| Compound | Symmetry | Method | ε<sub>2</sub>^inter(3 eV) |
|---|---|---|---|
| Ba<sub>13</sub>Fe<sub>3</sub>Ge<sub>2</sub>N<sub>4</sub>O<sub>3</sub> | P3m1 | ML-DFT (r2SCAN) | 6.64 |
| Y<sub>3</sub>Au<sub>2</sub>Sb<sub>4</sub> | C2/m | ML-r2SCAN+rVV10 | 15.7 |
| CaLa2Ag2Sn2 | R-3m | ML-DFT (r2SCAN) | 12.5 |
| La<sub>6</sub>RhIr<sub>2</sub>O | R3 | ML-DFT (r2SCAN) | 13.3 |
| SrPd<sub>2</sub>O<sub>4</sub> | I4<sub>1</sub>/a | ML-DFT (r2SCAN) | 2.03 |
| LaPd<sub>2</sub>Au<sub>3</sub> | P6/mmm | ML-DFT (r2SCAN) | 11.7 |
| YPd<sub>7</sub>Mg<sub>2</sub> | I4/mmm | ML-DFT (r2SCAN) | 13.2 |
| Pd2CrN2 | P42/mnm | ML-DFT (r2SCAN) | 11.9 |
| Ba<sub>2</sub>Sr<sub>3</sub>HfMg<sub>3</sub> | R3m | ML-DFT (r2SCAN) | 5.13 |
| Sr<sub>6</sub>Zr<sub>3</sub>Ga<sub>9</sub>Ni<sub>16</sub>Ir<sub>2</sub> | Fddd | ML-DFT (r2SCAN) | 10.2 |
| Bi<sub>3</sub>ZrTe<sub>4</sub> | P2/c | ML-DFT (r2SCAN) | 16.9 |
| Mn<sub>4</sub>PdIn | Pmmm | ML-DFT (r2SCAN) | 13.7 |
| V<sub>5</sub>Ga<sub>2</sub> | P-1 | ML-DFT (r2SCAN) | 21.2 |
| Ca<sub>4</sub>ScCu | P4/mmm | ML-DFT (r2SCAN) | 3.21 |
| Ti<sub>2</sub>Pt<sub>2</sub>Ir<sub>2</sub>ZnAl | P-4m2 | ML-DFT (r2SCAN) | 20.9 |
| Ca3BeSiNiGe | P-6 | ML-DFT (r2SCAN) | 8.4 |
| Sn<sub>2</sub>AgAl<sub>2</sub> | P4/mbm | ML-DFT (r2SCAN) | 11.3 |
| Cu<sub>3</sub>Hg | P6<sub>3</sub>/mmc | ML-DFT (r2SCAN) | 8.2 |
| TiPdPt<sub>2</sub> | P4/mmm | ML-DFT (r2SCAN) | 28.6 |
| Ba<sub>2</sub>Pt<sub>3</sub>Sn<sub>5</sub> | Ibam | ML-DFT (r2SCAN) | 11.2 |
| Pd5Pt6Ge | Immm | ML-DFT (r2SCAN) | 11.3 |
| Zr<sub>6</sub>SePt<sub>5</sub> | Immm | ML-DFT (r2SCAN) | 9.8 |
| Mg12MnAl2CuAu2 | Pm | ML-DFT (r2SCAN) | 8.1 |
| TmLuMgZn<sub>11</sub>Ga<sub>2</sub> | Fm-3m | ML-DFT (r2SCAN) | 15.5 |
| Ni2RhCu6 | P-6m2 | ML-DFT (r2SCAN) | 11.1 |
| Sr<sub>4</sub>Ge<sub>5</sub>Pd<sub>2</sub> | P2/m | ML-DFT (r2SCAN) | 10.6 |
| ZrPdPt<sub>2</sub> | P4/mmm | ML-DFT (r2SCAN) | 29.8 |
| CrMnCoGa | Imm2 | ML-DFT (r2SCAN) | 19.3 |
| CaIr<sub>2</sub>SiAs | P4/nmm | ML-DFT (r2SCAN) | 10.0 |
| CaAg2Al | P4/mmm | ML-DFT (r2SCAN) | 5.64 |
| In<sub>4</sub>Ni<sub>3</sub>Pd<sub>3</sub>S<sub>4</sub> | R3m | ML-DFT (r2SCAN) | 11.0 |
| NbCo<sub>2</sub>Ir | P4/mmm | ML-DFT (r2SCAN) | 30.2 |